At the ML-DFT (r2SCAN) level, VPd3/β-Ga2O3 (001) shows a γ_int of 1.28 J/m². At the ML-DFT (r2SCAN) level, monoclinic Ca3Mg4Mn5Si5 (Cm, No. 8) shows a room-temperature resistivity of 122 micro-ohm cm.